Learned estimates of DFT results (not simulated directly):

With ML-r²SCAN, we obtain for Al2O3 with a crystalline Hf3TaN4 overlayer, with 4.5 interfacial O atoms per nm² (remark: a learned potential made the glass) a work of adhesion W_ad for rigid separation of 4.7 J/m2.
Calculations on HfSiO4 with a crystalline CrTa overlayer, with 4.5 interfacial O atoms per nm² with ML-r²SCAN (remark: a learned potential made the glass) yield a work of adhesion W_ad for rigid separation of 1.7 J/m2.
Calculations on Al2O3 with a Bi3Os overlayer with ML-r²SCAN (remark: a learned potential made the glass) yield a work of adhesion W_ad for rigid separation of 0.1 J/m2.
With ML-r²SCAN, we obtain for SiO2 with a crystalline MoZrC2 overlayer (remark: a learned potential made the glass) a work of adhesion W_ad for rigid separation of 0.9 J/m2.